Machine-learning estimates, not calculations

ML-r2SCAN+rVV10 gives a Hf3Al3C5(0001)/CaTi2O4(001) stack an interface separation energy of 2.3 J/m2.
ML-r2SCAN+rVV10 gives a Cr2AlC(0001)/Li2CeP2(0001) stack (remark: this method failed a lab check: work of separation) an interface separation energy of 2.3 J/m2.
ML-r2SCAN+rVV10 gives a Si(110)/TiS3(10-1) stack an interface separation energy of 1.7 J/m2.
ML-r2SCAN+rVV10 gives a NdHg(110)/VNi3(101) stack an interface separation energy of 3.4 J/m2.
ML-r2SCAN+rVV10 predicts that an YB6(111)/Ti(0001) stack has an interface separation energy of 4.2 J/m2.
ML-r2SCAN+rVV10 gives a Mo2N(001)/Ba3Nb2O8(0001) stack (remark: this method failed a lab check: work of separation) an interface separation energy of 0.7 J/m2.
ML-r2SCAN+rVV10 predicts that a MgRh2O4(100)/SrO(100) stack has an interface separation energy of 1.6 J/m2.
ML-r2SCAN+rVV10 gives a Ba2ZnO3(001)/hexagonal GaN(10-10) stack an interface separation energy of 1.8 J/m2.